A fitted model's guesses for materials that may not exist:

monoclinic C₆H₆Cl₂FeB₂S₂(001) surface in #15 by ML-r2SCAN+rVV10 -> estimated gap at face 1.81 eV
Ba2InSbO6 in R-3, (11-20) surface by ML-r2SCAN meta-GGA -> estimated gap at face 1.40 eV
triclinic AlSn₄Se₆(100) surface in #1 by ML-r2SCAN+rVV10 -> estimated gap at face 0.54 eV
monoclinic K₃Mg₂F₇(010) surface in #5 by ML-r2SCAN+U -> estimated gap at face 6.69 eV